# ML estimates for known or invented materials (not first-principles results)

[ML-r2SCAN+rVV10] RbHgScCl6 (P-31c): phonon zero-point energy E_ZP = 26.7 meV atom⁻¹
[ML-r2SCAN+U] Tc7V9O24 (P1): energy of the lowest non-ferromagnetic order relative to the ferromagnetic state = -103 meV per magnetic atom
[ML-r2SCAN+rVV10] Ba2Sr2SbAsS (P-1): B/G ratio = 1.73
[ML-r²SCAN] Ce2SnSi (P21/m): N(E_F) including spin-orbit coupling = 1.01 per eV per atom
[ML-r²SCAN] Ba5ZnMg5 (P-6m2): mean atomic volume = 39.5 Å³/atom
[ML-r²SCAN] CoSnSi2 (P2/c): Young's modulus = 129 GPa
[ML-r²SCAN] C10H16Al2 (P21/c): E_g (r2SCAN, no SOC) = 3.68 eV
[ML-r²SCAN] Sc2Co5Ir (P4/mmm): maximum local magnetic moment = 1.95 Bohr magnetons
[ML-r²SCAN] Ce2AsO2 (P63/mmc): mean atomic volume = 19.0 Å³/atom
[ML-r2SCAN+U and HSE06] Sr6YTa4CdO18 (P3m1): largest energy harvesting figure of merit e_31,f²/ε = 2.82 GPa
[ML-r2SCAN with HSE06 band edges] BaLa2O4 (Pnma), antisite Ba on the La sublattice (BaLa), growth conditions most conducive to defect formation (remark: further charges may be stable): defect formation energy ΔH_D,q (q = -1, E_F = E_V) = 2.20 eV
[ML-r2SCAN+U] Mg2CrNb2O8 (C2/c): bulk modulus = 139 GPa
[ML-r²SCAN] MoNi6Ir2 (R3c): energy of formation including the spin-orbit interaction = -0.02 eV per atom
[ML-r²SCAN] HfNbZn2 (Cmmm): E_coh with spin-orbit coupling = 4.00 eV per atom
[ML-r2SCAN+rVV10] KNaZrBr6 (P-31c): effective electron mass in the c direction = 15.5 mₑ
[ML-r²SCAN] NbBe (Cmmm): density = 6.36 g/cm^3